Task: estimate the ML-r²SCANh result for ErZnGaO4 (space group P2/m).
Answer: electronic contribution to the dielectric constant 3.69

Task: estimate the ML-DFT-r2SCAN result for monoclinic AuLiRaS4Sn (space group C2).
Answer: electronic part of the relative permittivity at the r²SCAN level 5.19